{"formula": "(201)-oriented tetragonal YAu surface", "sg": "P4/mmm", "xc": "ML-r²SCAN", "work function [eV]": 3.20}
{"formula": "Ag3AuBi", "sg": "P21/m", "case": "(010) surface", "xc": "ML-r²SCAN", "work function [eV]": 4.41}
{"formula": "(100)-oriented cubic AgBa surface", "sg": "P2₁3", "xc": "ML-GGA-PBEsol", "work function [eV]": 2.41}
{"formula": "(011)-oriented monoclinic Ca₄Pd₂Au₅ surface", "sg": "P2/m", "xc": "ML-r²SCAN", "work function [eV]": 3.40}
{"formula": "(111)-oriented tetragonal Y₂Mg₃Ga₃Rh₃ surface", "sg": "P4/mmm", "xc": "ML-r²SCAN", "work function [eV]": 3.68}
{"formula": "(105)-oriented tetragonal CoAl₂ surface", "sg": "I4/mmm", "xc": "ML-r²SCAN", "work function [eV]": 4.39}
{"formula": "(110)-oriented cubic MgCu₂Sn surface", "sg": "Fm-3m", "xc": "ML-r²SCAN", "work function [eV]": 4.17}
{"formula": "(10-11)-oriented rhombohedral Ti₈InN₄ surface", "sg": "R-3m", "xc": "ML-r²SCAN", "work function [eV]": 3.82}
{"formula": "(311)-oriented cubic Sc₂OsRh surface", "sg": "Fm-3m", "xc": "ML-r2SCAN+rVV10", "work function [eV]": 3.62}
{"formula": "(2-1-11)-oriented trigonal TaNbAuC surface", "sg": "P-31m", "xc": "ML-GGA-PBEsol", "work function [eV]": 4.31}
{"formula": "WMnRu6", "sg": "P4/mmm", "case": "(201) surface", "xc": "ML-r²SCAN", "work function [eV]": 4.60}
{"formula": "Ti8Si3S2", "sg": "C2/m", "case": "(111) surface", "xc": "ML-r²SCAN", "work function [eV]": 3.60}
{"formula": "(11-2)-oriented monoclinic La₂Ga₄Pd₃Rh₃ surface", "sg": "C2/m", "xc": "ML-r²SCAN", "work function [eV]": 3.87}
{"formula": "TaAl5Fe4", "sg": "P21/m", "case": "(001) surface", "xc": "ML-r²SCAN", "work function [eV]": 4.16}
{"formula": "BaMg5Si3", "sg": "Cmcm", "case": "(001) surface", "xc": "ML-r²SCAN", "work function [eV]": 2.64}
{"formula": "MnCoPd6", "sg": "Fm-3m", "case": "(111) surface", "xc": "ML-r²SCAN", "work function [eV]": 4.83}